Estimates, from a fitted model

Table. ML-estimated highest optical phonon frequency [wavenumbers].
AgSc4Re, 270
K2HAsO3, 1500
CuMnTeO6, 750
ErInO3, 630
Na2MnTe2 (space group Ibam), 210
Sr2Zn3SnWO10, 830
Na2TeCl6, 300
Ho2InSb2, 180
MgCo3Ag2F10, 540
monoclinic Zr6Cl4O2 (space group #14), 470
elemental fluorine, 1100
MnSbOCl8, 700
CoSi10H10N2Cl4, 2200
Cs2KMnSr6P6, 320
Na3PO4, 1100
NaSe0.25O0.75CN (space group Pnma), 2300
Mo9S0.02O25.98, 1000
LiO6, 1400
TbGaO3, 680
Ru0.89Os0.08Ir0.03As1.8P0.2, 380
Rb2CI6, 590
Na5ReN4, 930
Li2Ni(WSe4)2, 360
Ge3PbI7Br, 200
trigonal ordered Rb1.5Na0.5CrO4 (space group #164), 950
Cs2Cd2Hg2MoO8, 830
K3NbS7, 500
Ba3Ga2Cl2O5, 740
Sr1.6La0.4FeSbO6, 750
scandium sesquiselenide, 280
Mg7CuO8, 590
CdTeW2S9, 500